A fitted model's guesses for real and hypothetical materials (not calculations)

| compound | functional | interfacial energy [J/m^2] |
|---|---|---|
| film of RhSb on ZnO (101̄0) | ML-r²SCAN | 1.35 |
| film of PdBi₂ on AlGaN₂ (101̄0) | ML-r²SCAN | 1.95 |